Predictions of a model fitted to DFT for real and hypothetical materials.

- amorphous germanium-arsenic-selenium (7 at.% Ge, 38 at.% As and 55 at.% Se): an ML model of a learned potential density ρ 4.19 g/cc
- Pd2Te in Pnma: ML-r2SCAN+rVV10 enthalpy of formation -0.28 eV per atom
- ZnAl2TiN4 in P3m1: ML-DFT-r2SCAN predicted Eg 1.41 eV
- a-Al₂O₃ covered by largely disordered LaRe, with 2 O/nm² at the interface: ML-DFT-r2SCAN (remark: a learned potential made the glass; this method failed a lab check) EWF 3.02 eV
- Nb(110) on LiNbO3(11−20) (lithium niobate structure): ML-r2SCAN+rVV10 with HSE06 band edges electron injection barrier 0.76 eV
- I4/mcm Hf2Si(101) on P-3m1 SrMg2As2(0001), fit 3: ML-r2SCAN+rVV10 with HSE06 band edges (remark: this method failed a lab check) electron injection barrier 0.50 eV
- HfW₂ contact on SiGe(110): ML-r2SCAN with HSE06 band edges (remark: this method failed a lab check) electron injection barrier 0.53 eV
- InP/GaAs₁₋ₓSbₓ (x = 0.4375) interface on a (001) GaAs substrate: ML-HSE06 + spin-orbit coupling (remark: this method failed a lab check) valence-band offset (InP minus GaAs₀.₅₆₂₅Sb₀.₄₃₇₅) -0.86 eV
- Na₃AlTe₃ in P2₁/c: ML-DFT-r2SCAN direction-averaged phonon thermal conductivity of the isotopically pure crystal at room temperature from the Boltzmann transport equation with r2SCAN 0.41 W/m·K
- P4̄m2 AlInAs₂(100) [zincblende (110)] covered by I4/mmm Ba₂SnO₄(001): ML-r2SCAN+rVV10 with HSE06 band edges valence-band offset (Ba₂SnO₄ minus AlInAs₂) -2.05 eV
- Rh₂Sb contact on GaN(101̄0): ML-DFT-r2SCAN areal energy density of the interface 1.61 J/m2
- UTiV₂O₁₀ in Fddd: ML-DFT-r2SCAN predicted Eg 2.37 eV
- Mg₄SiBr₄ in C2/m: ML-DFT-HSE06 enthalpy of formation -1.08 eV per atom
- Cl in Ag at 650 K: ML-DFT-r2SCAN ΔG_seg (bulk → GB) -0.49 eV
- AuO₂(201) in Pnma: ML-r2SCAN+rVV10 surface formation energy 0.62 J/m2
- K₁₀NiAs₁₄P₂ in R3̄m: ML-DFT-r2SCAN average linear thermal expansion coefficient at room temperature 26.4 ppm/K